Surrogate-model predictions

{"formula": "hexagonal Ti(0001) grown on hexagonal WC(10-11)", "xc": "estimated r2SCAN+rVV10", "work of interfacial separation [J/m^2]": 5.44}
{"formula": "rhombohedral Ti8C5(01-15) grown on hexagonal Hf2S(0001)", "xc": "estimated r2SCAN+rVV10", "work of interfacial separation [J/m^2]": 3.51}
{"formula": "Im-3 IrAs3(100) on Fm-3m SnF3(100)", "xc": "estimated r2SCAN+rVV10", "work of interfacial separation [J/m^2]": 0.4}
{"formula": "I4/mcm Mo2B(001) on Fm-3m NaCl(100)", "xc": "estimated r2SCAN+rVV10", "remark": "this method failed a lab check: work of separation", "work of interfacial separation [J/m^2]": 0.53}
{"formula": "Pm-3m YB6(110) on Cmcm YSi(010)", "xc": "estimated r2SCAN+rVV10", "work of interfacial separation [J/m^2]": 2.81}
{"formula": "tetragonal TaMoN(001) grown on cubic BaNbO3(100)", "xc": "estimated r2SCAN+rVV10", "work of interfacial separation [J/m^2]": 1.45}
{"formula": "cubic BaMoO3(100) grown on hexagonal V2AlC(0001)", "xc": "estimated r2SCAN+rVV10", "work of interfacial separation [J/m^2]": 3.87}
{"formula": "rhombohedral Bi(01-12) grown on hexagonal Mg(10-10)", "xc": "estimated r2SCAN+rVV10", "work of interfacial separation [J/m^2]": 1.2}
{"formula": "P63/mmc MnAs(10-10) on P63/mmc Ta2GaC(0001)", "xc": "estimated r2SCAN+rVV10", "work of interfacial separation [J/m^2]": 3.21}
{"formula": "C15 YPt2(110) grown on rhombohedral CaCN2(01-12)", "xc": "estimated r2SCAN+rVV10", "remark": "this method failed a lab check: work of separation", "work of interfacial separation [J/m^2]": 1.12}
{"formula": "interface between Ir(001) and CaTiO3(001) (orthorhombic perovskite type)", "xc": "estimated r2SCAN+rVV10", "remark": "this method failed a lab check: a work of adhesion's change between two substrates", "work of separation (WoS) [J/m^2]": 1.54}
{"formula": "ilmenite-type CaSnO3(01-12) grown on cubic BP(110)", "xc": "estimated r2SCAN+rVV10", "work of interfacial separation [J/m^2]": 1.11}
{"formula": "Pm-3m SrTl(111) on Fm-3m Co(111)", "xc": "estimated r2SCAN+rVV10", "work of interfacial separation [J/m^2]": 2.22}
{"formula": "hexagonal Ru(10-11) grown on L21 Co2FeAl(111)", "xc": "estimated r2SCAN+rVV10", "work of interfacial separation [J/m^2]": 4.9}
{"formula": "B2 YAg(100) grown on orthorhombic ZrSi(010)", "xc": "estimated r2SCAN+rVV10", "work of interfacial separation [J/m^2]": 2.64}
{"formula": "CsCl-type TmTl(110) grown on orthorhombic AlInN2(100) [wurtzite (11-20)]", "xc": "estimated r2SCAN+rVV10", "remark": "this method failed a lab check: work of separation", "work of interfacial separation [J/m^2]": 2.26}